Estimates, from a fitted model

Columns: ML-estimated atomic volume Ω [Å³]; ML-estimated total thermal conductivity [W m⁻¹ K⁻¹]; ML-estimated Debye θ [kelvin]; ML-estimated melting point T_m [K]; ML-estimated polycrystalline shear modulus [GPa]
NiH$_{6}$C$_{2}$SeSF$_{2}$: 11.64 1.68 257 458 8.4
TiAg$_{2}$H$_{6}$C$_{4}$N$_{2}$F$_{6}$ (P2$_{1}$/c): 11.38 1.03 229 482 8.0
BiCsFeO$_{11}$P$_{3}$: 14.45 2.13 372 1227 36.6
strontium monobromide: 33.7 16.4 171 1189 12.7
Pd2CoH20N2O6F8: 8.96 1.62 339 490 12.4
Ta$_{0.08}$Re$_{0.92}$O$_{3}$ (Pm$\bar{3}$m): 13.51 69 368 1584 106
CsTiSn2S8: 26.8 0.78 216 1045 14.4
Se$_{7}$Sm$_{2}$SnZn$_{2}$: 25.6 0.81 224 1309 23.6
H$_{3}$LiMg: 9.34 6.5 754 857 37.1
Al$_{2}$N$_{8}$Se$_{3}$Te$_{6}$Y$_{12}$: 21.8 2.66 288 1912 41.3
Br$_{5}$GdK$_{2}$: 33.4 0.78 151 871 7.8
DyAsH$_{5}$CO$_{7}$: 10.61 1.37 345 737 19.1
B$_{4}$Lu$_{2}$O$_{12}$Sr$_{3}$: 12.34 2.62 425 1795 50
CsErMo$_{2}$O$_{8}$: 17.52 2.21 247 1419 18.8
NaS$_{3}$SbSr: 25.5 0.87 231 1002 17.4
CrCdBr5: 28.2 0.90 158 782 10.6
Ge$_{4}$InOs$_{2}$Sm$_{4}$: 21.1 2.65 255 1695 52
Ag$_{2}$Al$_{2}$GeSe$_{6}$: 24.2 0.50 210 1088 18.3
K$_{2}$Na$_{4}$NiO$_{10}$S$_{2}$: 13.41 1.66 405 1131 23.8
CsGdSnSe4: 32.8 0.72 149 1234 11.5
HC$_{8}$N$_{2}$ClF$_{5}$: 12.61 1.93 215 460 4.51
Hf$_{0.97}$Yb$_{0.03}$O$_{1.94}$: 11.43 6.7 465 2865 103
CaO$_{4}$Y$_{2}$: 13.82 2.91 493 2431 68
Cr$_{6}$Li$_{2}$O$_{15}$ (C2/m): 12.01 3.04 416 1119 32.9
CrWF6: 13.13 2.79 315 1084 28.9
Ba3AlSe4I: 32.5 0.66 185 1541 17.9
Cl$_{6}$Cr$_{2}$Te$_{7}$: 28.6 0.93 169 692 11.6
Br$_{3}$ClKSm: 32.8 0.70 151 856 8.4
CaGeP$_{2}$: 22.4 7.3 318 1313 24.3
CoI$_{6}$K$_{3}$O$_{12}$: 18.25 1.02 199 765 15.4
Si$_{0.04}$Hg$_{2}$Ge$_{0.96}$Se$_{4}$: 26.0 0.67 167 948 17.6
Br$_{2}$Cd$_{3}$Te$_{2}$: 31.4 0.64 136 915 10.5